These calculated values have been blurred a little, so none is exact.

Evaluating the E(solute at interface) − E(solute in bulk GaAs) for In in place of Al or Ga at the interface of AlAs on GaAs(001) (1.56×10¹⁴ per cm²) with approximate hybrid DFT (HSE06) gives about 0.0 eV.
The approximate hybrid DFT (HSE06) result for the migration barrier along [0 1 0] of As migration by the interstitial mechanism in Ga2O3 (C2/m, β-phase, charge +3) is 1.1 eV.
In this work, the vacancy–solute binding energy (positive values indicate attraction) for In migration by the vacancy mechanism in Mo (Im-3m, bcc, on Mo's site, paired with a vacancy of Mo) at the approximate DFT (r2SCAN) level is 0.6 eV.
The approximate DFT (r2SCAN) result for the vacancy–solute binding energy (positive values indicate attraction) of Ni-vacancy-assisted migration of Ni-site Sn in Ni is about 0.4 eV.
Approximate hybrid DFT (HSE06) | Be migration by the interstitial mechanism in Ge (Fd-3m, diamond-cubic, charge +2) | barrier to long-range migration in three dimensions | 0.0 eV
If approximate DFT (r2SCAN) is used for N migration by the interstitial mechanism in Ge (Fd-3m, diamond-cubic, charge -1) (remark: At the lowest form or the saddle a carrier is only weakly bound, and spreads over much of the supercell), the resulting barrier to long-range migration in three dimensions is 0.42 eV.
Here the electron Schottky barrier shift ΔφBn for the phosphorus dopant replacing silicon at site 1 of atomic plane 4 (coordinated by 4 Si) at the interface between silicon and amorphous Hf0.50Si0.50, sample 3 is given by approximate HSE06 + spin-orbit coupling as -0.48 eV.
Approximate r2SCAN+rVV10 with HSE06 band edges puts the valence band lineup (WSeTe measured from HfSeS) for HfSeS/WSeTe bilayer (remark: unreliable, as it has next to no gap; this method failed a lab check: barrier for holes) at 1.19 eV.
Approximate r2SCAN+rVV10 with HSE06 band edges puts the valence band lineup (MgTi2O5 measured from AgCu2PS4) for MgTi2O5 (001) [Cmcm] on an AgCu2PS4 (010) [Pmn2_1] substrate at about -0.6 eV.
According to approximate hybrid DFT (HSE06), the Eb for Fermi energy at the conduction band edge (positive if bound) for the Si vacancy complexed with an O substitutional on N in beta-Si3N4 (remark: O_N–v_Si can rearrange into a lower defect; the host may rearrange around O_N(-3); some electrons of O_N(-3) may be the host's own; v_Si(-4) may not be converged; v_Si can rearrange into a lower defect) equals -0.13 eV.
